Rough figures, taken from calculations and perturbed at random.

In approximate HSE06 hybrid DFT, the metastable (+/0) defect level below the bottom of the conduction band associated with a defect pair of tin replacing gallium and oxygen replacing nitrogen in wurtzite gallium mononitride is about 1.09 eV.
For interstitial hydrogen in ordered Hf0.5Zr0.5O2 (Pc, compositionally ordered alloy), the metastable (+/0) defect level below the bottom of the conduction band expected from approximate HSE06 hybrid DFT is about 0.20 eV.
When a defect pair of bismuth on a lattice site and arsenic on a lattice site in diamond-cubic germanium is treated with approximate HSE06 hybrid DFT, the metastable (+/0) defect level below the bottom of the conduction band is about 0.32 eV.
Property: metastable (+/0) defect level below the bottom of the conduction band; system: a defect pair of interstitial hydrogen and gallium replacing cadmium in zinc-blende cadmium(II) telluride; approximate HSE06 hybrid DFT value: 0.93 eV.
Approximate HSE06 hybrid DFT | a defect pair of nitrogen replacing oxygen and boron replacing magnesium in magnesium monoxide (MgO) (Fm-3m) | metastable (+/0) defect level below the bottom of the conduction band | about 5.9 eV
Turning to a defect pair of gallium replacing cadmium and gallium replacing cadmium in sphalerite-type cadmium(II) telluride, the approximate HSE06 hybrid DFT metastable (+/0) defect level below the bottom of the conduction band amounts to about 0.36 eV.
For a defect pair of sulfur replacing nitrogen and carbon replacing boron in zinc-blende boron nitride (remark: C_B–S_N(-2) can rearrange into a lower defect; C_B–S_N(-2) has rearranged away from the named sites; C_B–S_N can rearrange into a lower defect), the metastable (−/2−) defect level below the bottom of the conduction band expected from approximate HSE06 hybrid DFT is about 0.68 eV.
The metastable (2+/+) defect level below the bottom of the conduction band that approximate HSE06 hybrid DFT assigns to Al on Ga's site next to S on O's site in beta-Ga2O3 (C2/m) is 2.90 eV.
For a system consisting of a defect pair of magnesium replacing hafnium and aluminum replacing hafnium in monoclinic hafnium(IV) oxide (remark: the host may rearrange around Al_Hf–Mg_Hf(-1)), the approximate HSE06 hybrid DFT metastable (−/2−) defect level below the bottom of the conduction band is about 3.2 eV.
As for a defect pair of a vacancy on the zirconium sublattice and germanium replacing zirconium in monoclinic zirconium(IV) oxide (remark: the host may rearrange around Ge_Zr–v_Zr(-2)), the metastable (−/2−) defect level below the bottom of the conduction band with approximate HSE06 hybrid DFT comes out at about 3.6 eV.
With the approximate HSE06 hybrid DFT functional, the metastable (+/0) defect level below the bottom of the conduction band for a defect pair of hafnium replacing gallium and carbon replacing oxygen in beta-gallium sesquioxide (C2/m) works out to about 0.8 eV.
For a system consisting of a defect pair of a vacancy on the hafnium sublattice and fluorine replacing oxygen in ordered Hf0.5Zr0.5O2 (Pc, compositionally ordered alloy) (remark: F_O–v_Hf can rearrange into a lower defect), the approximate HSE06 hybrid DFT metastable (2−/3−) defect level below the bottom of the conduction band is 4.31 eV.
Note that the approximate HSE06 hybrid DFT metastable (0/−) defect level below the bottom of the conduction band for a defect pair of oxygen replacing arsenic and indium replacing gallium in zinc-blende gallium monoarsenide is 0.53 eV.
Going by approximate HSE06 hybrid DFT, the metastable (0/−) defect level below the bottom of the conduction band for a defect pair of lanthanum replacing zirconium and lanthanum replacing zirconium in baddeleyite (zirconium(IV) oxide) (remark: the host may rearrange around La_Zr–La_Zr(0)) should be 3.66 eV.
For a defect pair of a vacancy on the oxygen sublattice and nitrogen replacing oxygen in indium gallium zinc oxide (InGaZnO4) (P2/m, compositionally ordered alloy), the approximate HSE06 hybrid DFT metastable (+/0) defect level below the bottom of the conduction band is 0.32 eV.
